Surrogate-model predictions

We ran ML-predicted r2SCAN+rVV10 on the NaF(110)–Ta(110) interface (remark: this method failed a lab check: a work of adhesion's change between two substrates) and found that its work of separation (WoS) is 1 J/m2. We ran ML-predicted r2SCAN+rVV10 on P4/nmm Ba2OTe(001) on I41/a CaWO4(001) and found that its work of interfacial separation is 0.6 J/m2. When a film of delafossite PtCoO2(0001) on rhombohedral BaSiF6(11-20) is calculated with ML-predicted r2SCAN+rVV10 (remark: this method failed a lab check: work of separation), the work of interfacial separation is 0.9 J/m2. When a film of L21 Co2FeAl(111) on bcc W(111) is calculated with ML-predicted r2SCAN+rVV10, the work of interfacial separation is 5.1 J/m2. When Fm-3m LaH2(110) on I-43d Cu15Si4(110) is calculated with ML-predicted r2SCAN+rVV10, the work of interfacial separation is 1.9 J/m2. When a film of orthorhombic V3B4(112) on TiO2(101) [I41/amd] is calculated with ML-predicted r2SCAN+rVV10 (remark: this method failed a lab check: work of separation), the work of interfacial separation is 1.3 J/m2. We ran ML-predicted r2SCAN+rVV10 on Cmcm ScGe2(010) on C2/c Cu6Sn5(001) and found that its work of interfacial separation is 2 J/m2. We ran ML-predicted r2SCAN+rVV10 on Pmmn Cu3Sn(100) on R-3 MgPdF6(01-12) (remark: this method failed a lab check: work of separation) and found that its work of interfacial separation is 2.1 J/m2. We ran ML-predicted r2SCAN+rVV10 on P63/mmc Mo2GaC(0001) on P6/mmm VB2(10-11) and found that its work of interfacial separation is 4.9 J/m2. We ran ML-predicted r2SCAN+rVV10 on a film of kagome CoSn(10-10) on hcp Lu(10-10) and found that its work of interfacial separation is 3.4 J/m2. We ran ML-predicted r2SCAN+rVV10 on a film of cubic PbTe(111) on tetragonal NiF2(100) and found that its work of interfacial separation is 0.4 J/m2. When a film of cubic LaRh2(110) on tetragonal PdS(101) is calculated with ML-predicted r2SCAN+rVV10 (remark: this method failed a lab check: work of separation), the work of interfacial separation is 2.9 J/m2.